These calculated values have been blurred a little, so none is exact.

The approximate HSE06 hybrid DFT (2+/0) level's depth below the conduction band minimum for the S_O–Oᵢ pair in monoclinic gallium sesquioxide (remark: S_O–O_i(+2) has rearranged away from the named sites) is about 1.93 eV.
Using approximate HSE06 hybrid DFT, we find that the (1+/0) level's depth below the conduction band minimum for B on C's site next to N on C's site in 4H-SiC (P63mc) is 2.20 eV.
Next is the v_Ga–Hᵢ pair in monoclinic gallium sesquioxide (remark: v_Ga–H_i(+2) can rearrange into a lower defect; the host may rearrange around v_Ga–H_i(+2); the host may rearrange around v_Ga–H_i(+1); v_Ga–H_i can rearrange into a lower defect), where approximate HSE06 hybrid DFT puts the (2+/1+) level's depth below the conduction band minimum at 3.6 eV.
Using approximate HSE06 hybrid DFT, we find that the (1+/1-) level's depth below the conduction band minimum for Mg on Ga's site next to S on O's site in β-Ga2O3 (C2/m) is 2.4 eV.
Within approximate HSE06 hybrid DFT, the (1-/2-) level's depth below the conduction band minimum for N on S's site next to Ti on Mo's site in 2H-MoS2 (P63/mmc) comes to 0.27 eV.
Note that the approximate HSE06 hybrid DFT (2+/1+) level's depth below the conduction band minimum for C_Al in alpha-aluminum(III) oxide is 7.7 eV.
This section concerns N on O's site next to interstitial H in cubic Sc2O3 (Ia-3), whose (3+/0) level's depth below the conduction band minimum in approximate HSE06 hybrid DFT is about 4.5 eV.
Density functional theory with approximate HSE06 hybrid DFT puts the (1-/2-) level's depth below the conduction band minimum for the Ga_Al–v_O pair in alpha-aluminum(III) oxide at about 1.1 eV.
Our approximate HSE06 hybrid DFT estimate of the (1-/2-) level's depth below the conduction band minimum for Hf on La's site next to Zr on La's site in hexagonal La2O3 (P-3m1) (remark: a level of Hf_La–Zr_La(-1) may be missing) is about 0.04 eV.
Approximate HSE06 hybrid DFT (3+/2+) level's depth below the conduction band minimum for the F_O–N_O pair in α-aluminum(III) oxide: about 6.90 eV.
